Estimates, from a fitted model

Columns: ML-estimated rigidity modulus [GPa]; ML-estimated formation energy [eV/at.]
La0.71Ho0.29 (space group R-3m), 16.6, -0.05
NSnW (space group Cmcm), 79, -0.10
NiF1.97Cl0.03, 44.9, -2.25
Zr3.66Sn0.34, 41.2, -0.27
Sc3Ti2Pd7, 44.3, -0.78
CaZr2Al2Si3C, 78, -0.65
Mn(FeGe)2 (space group Cmmm), 61, -0.13
Zn2PdSeO6, 31.0, -1.20
ScBe2F7, 29.0, -3.80
Eu2SnIr2, 37.3, -0.64
Cu2Be (space group I4/mmm), 50, -0.06
Ba3CaV2O9, 42.5, -3.12
Zr3Ga2Al2Mo3, 82, -0.48
Ti2In, 55, -0.22
La3Al2Au, 25.6, -0.59
Sc3Pb2, 41.1, -0.62